Approximate values from a learned model (not simulated directly)

Compound	Method	Interfacial energy per unit area (γ_int) [J/m2]
ZrCo2 on α-Ga2O3(0001)	ML-r2SCAN meta-GGA	-2.47
ScCu2Ga on InAs (100)	ML-r2SCAN meta-GGA	-0.11
NiSb2 on β-Ga2O3 (001)	ML-r2SCAN meta-GGA	1.47
Ru2Si on AlN (000-1)	ML-r2SCAN meta-GGA	2.33
Pd2Si on ZnS (110)	ML-r2SCAN meta-GGA	1.35
Pd2Ga on InAs (110)	ML-r2SCAN meta-GGA	0.74
TaMoN on ZnO (000-1)	ML-r2SCAN meta-GGA	-2.55
CaAg on InP (100)	ML-r2SCAN meta-GGA	-1.11